Predictions of a model fitted to DFT for possibly hypothetical materials:

Q: What does ML-r2SCAN+rVV10 give for CsHfPClO3F3 in Pm?
A: The mean electron mass is 2.8 m_e.

Q: What does ML-r2SCAN give for Sr7Ti2Nb4O21 in R-3m (at 300 K)?
A: The isotopically pure lattice thermal conductivity is 2.55 W/(m K).

Task: estimate the ML model of the study of adsorption in HSE06 (starting from r2SCAN's structures) result for the (101) surface of ZrTa2Ga4 in I4/mmm.
Answer: adsorption energy of H by HSE06 -0.63 eV

Q: What does ML-r2SCAN+rVV10 give for ordered K2Se0.8S0.2 in #87?
A: The energy of formation is -1.30 eV/atom.